Every entry in this file is a machine-learned estimate of what the listed functional would return, not a calculated or measured result. Some random noise has been added.

The entry for As substituting for Si at the interface between VSi2 and Si(110) (remark: an idealized interface) records the estimated r2SCAN bulk-to-interface transfer energy (dopant energy at the best interface site minus that in the semiconductor) as -0.9 eV.
We report the estimated HSE06 total neutral-cluster binding energy for the vacancy-centred SN3V cluster in Si (Fd-3m) as 10.76 eV.
Here the neutral binding energy (referenced to the two isolated neutral defects, positive if pairing is favoured) for SiGe, ordered as zinc blende (the real alloy is random) containing interstitial Pd and the Zn_i defect as nearest neighbours is given by estimated HSE06 as 1.05 eV.
Note that the estimated r2SCAN+rVV10 relaxed adhesion energy (work per area to split the interface, minimized over which surface keeps the impurity) for Al(001) in contact with MgO(001) (rock salt structure) across an interface containing Si at 0.40 monolayer coverage (remark: this method failed a lab check: a work of adhesion's change between two substrates) is about 0.7 J/m2.
In this work, the work of separation (relaxed, with the impurity staying on whichever surface gives the lower energy) for W(110) on bixbyite-type Sc2O3(110) with 4.4 atoms/nm² of N where the two meet (remark: not checked against measurements) at the estimated r2SCAN level is 0.9 J/m2.
For an extra Zn atom between lattice sites trapped by the vacancy-centred Te4V cluster in silicon (remark: all defects neutral), the estimated HSE06 interstitial trapping energy is 0.19 eV.
Evaluating the neutral complex binding energy for a pair of adjacent defects in GaN comprising one H atom in place of a host N atom and substitutional As on the N site with estimated HSE06 gives 0.3 eV.
Modelling a single Li interstitial in the interfacial region of RhO2/SiGe(001) (remark: an idealized interface) with estimated r2SCAN, one finds that the interface segregation energy is -1.48 eV.
